Approximate values from a learned model (not calculations).

[ML-r2SCAN] CsNb(PO4)2 in C2/m: electron effective mass = 1.67 m₀
[ML-r2SCAN] ordered Li₂Mg₀.₅Zn₀.₅SiS₄ in Fdd2: electron effective mass = 0.75 m₀